ML estimates:

With ML-r2SCAN on a learned potential's paths, we obtain for silver interstitial migration in CsAgSe in P4/nmm (ion charge: 1, path: the easiest) a migration barrier Em of 0.08 eV.